Surrogate-model predictions

{"compound": "P6/mmm LaGa2(0001) on R-3 BiI3(01-12)", "method": "ML-estimated r2SCAN+rVV10", "remark": "this method failed a lab check: work of separation", "W_sep [J m⁻²]": 2.31}
{"compound": "Sr2NBr(10-11) [R-3m]/Bi2O2S(021) [Pnnm] junction", "method": "ML-estimated r2SCAN+rVV10", "W_sep [J m⁻²]": 0.97}